crystal & symmetry & case & theory & remark & result \\
\hline
amorphous Ag56Zn36Zr8 oxide & - & - & ML-r²SCAN+rVV10 & a learned potential made the glass & density 6.7 g/cc \\
GaTa3N4 & P-3m1 & (01-13) surface & ML-r2SCAN & - & electron work function 4.0 eV \\
KPrF$_4$ & P4/mmm & - & ML-HSE06 & 4f levels left out & predicted VBM–CBM gap 8.8 eV \\
InAs$_{1-x}$P$_x$ (x = 0.3125)/In$_{0.5}$Al$_{0.25}$Ga$_{0.25}$As$_{0.3125}$P$_{0.6875}$, strained to InP (001) & - & - & ML-HSE06 + SOC & this method failed a lab check & barrier height for holes going from InAs$_{0.6875}$P$_{0.3125}$ to In$_{0.5}$Al$_{0.25}$Ga$_{0.25}$As$_{0.3125}$P$_{0.6875}$ 0.3 eV \\
Na$_3$Sc$_2$InS$_6$ & P$\bar{1}$ & - & ML-r2SCAN & - & hole eff. mass 1.1 m_e \\
Y$_6$Zr$_3$Ga$_4$Cu$_2$ (10$\bar{1}$) surface & C2/m & - & ML-r²SCAN+rVV10 & - & electron work function 3.3 eV \\
Be$_5$Au contact on ZnO(0001) & - & - & ML-r²SCAN with HSE06 band edges & this method failed a lab check & Φ$_{Bn}$ -0.9 eV \\
CrGeO$_5$ & P4/n & - & ML-r²SCAN+rVV10 & - & bulk modulus B$_0$ 46 GPa \\
Li7Fe11O20 & C2/m & Fe and Li on each other's sites, charge: 0 & ML-r²SCAN+U & - & site-exchange energy for two neighboring atoms 0.7 eV \\
CsGe$_3$SbS$_9$ & P2$_1$ & Si on the Ge site & ML-HSE06 & further charges may be stable & trap level E$_t$ − E$_v$ (0/-1) 2.7 eV \\
Cs$_3$Al$_2$FeTeO$_9$ & P$\bar{4}$2$_1$m & - & ML-r2SCAN & - & average electron effective mass 3 m_e \\
K$_2$SnO$_3$ & Pnma & - & ML-r2SCAN & - & ΔE$_f$ -1.8 eV per atom \\
Pb$_5$WC$_6$ (01$\bar{1}$2) surface & P$\bar{3}$ & - & ML-r2SCAN & - & electron work function 3.9 eV \\
NbSe$_3$ (10$\bar{1}$1) surface & P$\bar{6}$ & - & ML-r²SCAN+rVV10 & - & electron work function 4.9 eV \\
CsGaCl$_4$ & Pnma & - & ML-HSE06 & - & clamped-ion dielectric permittivity ε(∞) 2.5 \\
amorphous SiO2/HfO2 with an oxide layer of 75% Pb and 25% Mo & - & - & ML-r2SCAN & a learned potential made the glass; this method failed a lab check; the HfO2 is largely crystalline & V$_{th}$ shift -0.75 V \\
K3Ba2HgRu10O36 & I4mm & (100) surface & ML-r2SCAN & - & electron work function 5.7 eV \\
amorphous 43ZnO·42ZrO$_2$·15SnO$_2$ & - & - & ML-r²SCAN+rVV10 & a learned potential made the glass & density 5.7 g/cc \\
C6H15NO4 & C2 & - & ML-r²SCAN+rVV10 & - & hole eff. mass 8 m_e \\
Ti$_3$Ga$_2$Al & Cmmm & - & ML-LDA & - & bulk modulus B$_0$ 136 GPa \\
Y2AgAl3Ge4 & Pmmm & - & ML-r2SCAN & - & unscreened plasma frequency 4.0 eV \\
Mg$_{10}$Ga$_9$Rh$_3$ (100) surface & Pmmn & - & ML-r2SCAN & - & electron work function 3.9 eV \\
LaAl$_2$SnHf & P4mm & - & ML-r2SCAN & - & G 45 GPa \\
Na$_4$Ac$_3$PuS$_8$ & R$\bar{3}$m & - & ML-r²SCAN+rVV10 & - & bulk modulus B$_0$ 42 GPa \\